| Compound | Space group | Theory | Young's modulus [GPa] |
|---|---|---|---|
| Zn21In4Cu3Sn8 | No. 10 | ML-DFT (r2SCAN) | 65 |